A fitted model's guesses for possibly hypothetical materials

| Crystal | Space group | Case | Method | Remark | (+/0) donor level above the valence band [eV] |
|---|---|---|---|---|---|
| As2Te3 (diarsenic tritelluride) | C2/m, #12 | oxygen-on-arsenic substitution (O_As) | ML-DD-RSH-CAM | further charges may be stable | 0.2 |
| ZnSe (zinc monoselenide) | P63mc, #186 | selenium interstitial (Se_i) | ML-HSE06 | further charges may be stable | 0.4 |